Please note that all values here are machine-learned estimates of the indicated method's results, not actual calculations or measurements. Some random noise has been added.

The ML-HSE06 prediction for the neutral-state binding energy of a complex of the Ni interstitial and an extra Ta atom between lattice sites at nearest-neighbour separation in Ge is 0.9 eV.
For the nearest-neighbour configuration of H at a site normally held by Ge and a single Au interstitial in germanium, the binding energy (cost of moving the two defects far apart, all species neutral) expected from ML-HSE06 is 2.6 eV.
Checked the ML-HSE06 interstitial trapping energy for a complex of one vacancy and one Ga on adjoining lattice sites in silicon with the Nb interstitial attached (remark: all defects neutral) and got 2.8 eV.
The defect-pair binding energy obtained with ML-HSE06 for the nearest-neighbour pair of one vanadium atom in place of a host Ge atom and a single La atom replacing Si in SiGe, ordered as zinc blende (the real alloy is random) (remark: all defects neutral) is about 3.29 eV.
